{"compound": "Ti₃Cd/a-Al₂O₃, interfacial oxygen 2 nm⁻²", "method": "ML-DFT-r2SCAN", "remark": "a learned potential made the glass; this method failed a lab check", "effective gate work function φ_m,eff [eV]": 3.74}
{"compound": "Ba₃Hf/a-SiO₂", "method": "ML-DFT-r2SCAN", "remark": "a learned potential made the glass; this method failed a lab check", "effective gate work function φ_m,eff [eV]": 2.81}
{"compound": "largely disordered Sr₃Be/a-Al₂O₃, interfacial oxygen 2 nm⁻²", "method": "ML-DFT-r2SCAN", "remark": "a learned potential made the glass; this method failed a lab check", "effective gate work function φ_m,eff [eV]": 3.12}
{"compound": "largely disordered Pt₃Sr/a-HfO₂, interfacial oxygen 7 nm⁻²", "method": "ML-DFT-r2SCAN", "remark": "a learned potential made the glass; this method failed a lab check", "effective gate work function φ_m,eff [eV]": 5.18}
{"compound": "Fe3Cr on amorphous SiO2", "method": "ML-DFT-r2SCAN", "remark": "a learned potential made the glass; this method failed a lab check", "effective gate work function φ_m,eff [eV]": 4.17}
{"compound": "YW/a-Al₂O₃", "method": "ML-DFT-r2SCAN", "remark": "a learned potential made the glass; this method failed a lab check", "effective gate work function φ_m,eff [eV]": 3.37}
{"compound": "largely disordered MnTl/a-ZrO₂, interfacial oxygen 2 nm⁻²", "method": "ML-DFT-r2SCAN", "remark": "a learned potential made the glass; this method failed a lab check", "effective gate work function φ_m,eff [eV]": 4.23}
{"compound": "crystalline Hf₃ZrN₄/a-ZrO₂", "method": "ML-DFT-r2SCAN", "remark": "a learned potential made the glass; this method failed a lab check", "effective gate work function φ_m,eff [eV]": 3.46}
{"compound": "crystalline Mo₃TcN₄/a-ZrO₂, interfacial oxygen 4.5 nm⁻²", "method": "ML-DFT-r2SCAN", "remark": "a learned potential made the glass; this method failed a lab check", "effective gate work function φ_m,eff [eV]": 4.90}
{"compound": "crystalline RuWC2 on amorphous ZrO2 with 7 O/nm² between them", "method": "ML-DFT-r2SCAN", "remark": "a learned potential made the glass; this method failed a lab check", "effective gate work function φ_m,eff [eV]": 4.47}
{"compound": "La3Ir on amorphous SiO2", "method": "ML-DFT-r2SCAN", "remark": "a learned potential made the glass; this method failed a lab check", "effective gate work function φ_m,eff [eV]": 3.02}
{"compound": "TaBa/a-HfO₂", "method": "ML-DFT-r2SCAN", "remark": "a learned potential made the glass; this method failed a lab check", "effective gate work function φ_m,eff [eV]": 3.26}
{"compound": "Mn₃Ir/a-Al₂O₃", "method": "ML-DFT-r2SCAN", "remark": "a learned potential made the glass; this method failed a lab check", "effective gate work function φ_m,eff [eV]": 4.51}
{"compound": "crystalline Pd₃V/a-HfSiO₄", "method": "ML-DFT-r2SCAN", "remark": "a learned potential made the glass; this method failed a lab check", "effective gate work function φ_m,eff [eV]": 4.82}
{"compound": "Ga₃La/a-SiO₂", "method": "ML-DFT-r2SCAN", "remark": "a learned potential made the glass; this method failed a lab check", "effective gate work function φ_m,eff [eV]": 3.29}
{"compound": "Os3Zr on amorphous HfO2", "method": "ML-DFT-r2SCAN", "remark": "a learned potential made the glass; this method failed a lab check", "effective gate work function φ_m,eff [eV]": 3.96}
{"compound": "crystalline NbMoN₂/a-Al₂O₃", "method": "ML-DFT-r2SCAN", "remark": "a learned potential made the glass; this method failed a lab check", "effective gate work function φ_m,eff [eV]": 3.56}
{"compound": "Pt₃Tc/a-ZrO₂, interfacial oxygen 4.5 nm⁻²", "method": "ML-DFT-r2SCAN", "remark": "a learned potential made the glass; this method failed a lab check", "effective gate work function φ_m,eff [eV]": 5.40}
{"compound": "Ba₃Ca/a-Al₂O₃", "method": "ML-DFT-r2SCAN", "remark": "a learned potential made the glass; this method failed a lab check", "effective gate work function φ_m,eff [eV]": 3.27}
{"compound": "crystalline W₃Mo/a-HfSiO₄", "method": "ML-DFT-r2SCAN", "remark": "a learned potential made the glass; this method failed a lab check", "effective gate work function φ_m,eff [eV]": 4.32}
{"compound": "Lu₃Pd/a-SiO₂", "method": "ML-DFT-r2SCAN", "remark": "a learned potential made the glass; this method failed a lab check", "effective gate work function φ_m,eff [eV]": 3.30}
{"compound": "CdIr/a-ZrO₂", "method": "ML-DFT-r2SCAN", "remark": "a learned potential made the glass; this method failed a lab check", "effective gate work function φ_m,eff [eV]": 3.97}
{"compound": "Mn₃Al/a-HfO₂, interfacial oxygen 7 nm⁻²", "method": "ML-DFT-r2SCAN", "remark": "a learned potential made the glass; this method failed a lab check", "effective gate work function φ_m,eff [eV]": 4.22}
{"compound": "crystalline LaNb/a-HfO₂, interfacial oxygen 7 nm⁻²", "method": "ML-DFT-r2SCAN", "remark": "a learned potential made the glass; this method failed a lab check", "effective gate work function φ_m,eff [eV]": 3.29}